Calculated results with some random noise added

Calculations on carbon in place of one aluminum atom next to a zinc atom occupying an aluminum site in corundum (Al2O3) with approximate HSE06 yield a binding energy (positive if they attract) (C_Al(+1) + Zn_Al(0) → C_Al–Zn_Al(+1)) of 0.87 eV.
Calculations on one Ca atom in place of a host La atom and interstitial H side by side in rhombohedral LaAlO3 [R-3c] with approximate HSE06 yield a neutral-state association energy of 5.45 eV.
With approximate HSE06, we obtain for a vacancy of Ga next to a vacancy of N in wurtzite GaN a binding energy of the pair in charge state -2 of 2.81 eV.
Calculations on Nb in place of one Hf atom beside a La_Hf substitution in monoclinic HfO2 with approximate HSE06 yield a defect-pair binding energy for La_Hf(-1) + Nb_Hf(+1) → La_Hf–Nb_Hf(0) of 0.34 eV.